{"compound": "ScGaO", "space_group": "P4/nmm", "method": "ML-r²SCAN", "K0 [GPa]": 88}